Formula; Symmetry; Case; Theory; E_form [eV]
GdAl4Pd2; Pnnm; neutral Al vacancy, Al-rich; ML-r2SCAN; 1.9
Cu5Ge2Ni; Pbam; neutral Ge vacancy (V_Ge), under germanium-rich conditions; ML-r2SCAN; 0.6